Compound & Symmetry & Method & Remark & Result \\
\hline
interface of In$_x$Al$_{1-x}$As (x = 0.5) with Al$_{0.375}$Ga$_{0.625}$As$_{0.375}$Sb$_{0.625}$, coherently strained to (001)-oriented InP & - & ML-HSE06 + spin-orbit coupling & this method failed a lab check & conduction-band offset (Al$_{0.375}$Ga$_{0.625}$As$_{0.375}$Sb$_{0.625}$ minus In$_{0.5}$Al$_{0.5}$As) 0.41 eV \\
trigonal CsYVCl$_6$ & P312, trigonal & ML-r2SCAN+U+rVV10 and HSE06 & - & electronic dielectric constant 2.59 \\